## BiSc(BO3)2 in R-3, Te on O's site
ML-DD-RSH-CAM results
remark: further charges may be stable
trap level Et − Ev (0/1-): 4.54 eV